Machine-learning estimates, not calculations

compound & theory & separation work [J/m^2] \\
\hline
Fd-3m MgAl2O4(100) on Pa-3 RuS2(100) & surrogate r²SCAN+rVV10 & 1.6 \\